Estimates for ideal, clean interfaces

When the Cu(111)/LuIr2(100) interface is calculated with estimated r²SCAN+rVV10, the work of separation is 3.53 J/m².
We ran estimated r²SCAN+rVV10 on Cmcm ZrSi2(010) on I-42m NiSi3P4(100) (remark: this method failed a lab check: work of separation) and found that its work of separation is 2.54 J/m².